# Predictions of a model fitted to DFT (not simulated directly)

* Nb7P16Br7 (space group Pm): ML-r2SCAN+rVV10 shear modulus 21.6 GPa